Approximate values from a learned model (not simulated directly):

Calculations on Tl₂TeH₄SCl₂ (No. 2) with ML-r2SCAN+rVV10 yield a formation energy of -0.5 eV/atom.